Rough figures, taken from calculations and perturbed at random

According to approximate HSE06, a vacancy–vacancy defect pair (V(N)–V(Al)) in wurtzite AlN (remark: v_Al can rearrange into a lower defect) has a binding energy (neutral defects, positive if bound) of 5.43 eV.